Estimated by a model fitted to DFT

Task: estimate the surrogate HSE06 result for a nearest-neighbor pair of a tin atom occupying an aluminum site and tin on the aluminum site in α-Al2O3 in R-3c.
Answer: pair binding energy (Sn_Al(+1) + Sn_Al(+1) → Sn_Al–Sn_Al(+2)) -0.47 eV

Task: estimate the surrogate HSE06 result for the Ca_Hf-Ca_Hf complex in m-HfO2.
Answer: energy released by the reaction Ca_Hf(-2) + Ca_Hf(-2) → Ca_Hf–Ca_Hf(-4) -0.78 eV

Task: estimate the ML-estimated HSE06 result for the first-neighbour pair formed by C occupying one Ca site and an empty F lattice site in CaF2 in Fm-3m.
Answer: binding energy when E_F lies at the conduction band's bottom 1.64 eV

Task: estimate the ML-HSE06 result for the Lu_W-Mg_W pair in bulk 2H-WS2.
Answer: charge-conserving binding energy for Lu_W(-1) + Mg_W(-1) → Lu_W–Mg_W(-2) 0.07 eV